Machine-learning estimates, not calculations

With ML-estimated r2SCAN+rVV10, we obtain for Pa-3 PtP2(100) on P4/nmm BiOCl(001) a separation work of 0.54 J m⁻².
With ML-estimated r2SCAN+rVV10, we obtain for orthorhombic Mo2C(101) on cubic Fe3Al(111) a separation work of 4.76 J m⁻².
Calculations on I4/mmm Gd2BiO2(001) on Fm-3m CsF(100) with ML-estimated r2SCAN+rVV10 (remark: this method failed a lab check: work of separation) yield a separation work of 0.73 J m⁻².
With ML-estimated r2SCAN+rVV10, we obtain for I222 Ag2BaSnSe4(001) on Pnma Cd2GeAs4(001) a separation work of 0.55 J m⁻².
With ML-estimated r2SCAN+rVV10, we obtain for tetragonal NbRu(101) on orthorhombic KAs(001) (remark: this method failed a lab check: work of separation) a separation work of 1.98 J m⁻².
Calculations on I4/mmm NbGa3(101) on Pbcn W2C(010) with ML-estimated r2SCAN+rVV10 yield a separation work of 4.17 J m⁻².
With ML-estimated r2SCAN+rVV10, we obtain for orthorhombic RuB2(100) on cubic Rb2S(111) (remark: this method failed a lab check: work of separation) a separation work of 0.68 J m⁻².
Calculations on orthorhombic NaMgF3(010) on tetragonal WO3(001) with ML-estimated r2SCAN+rVV10 yield a separation work of 0.4 J m⁻².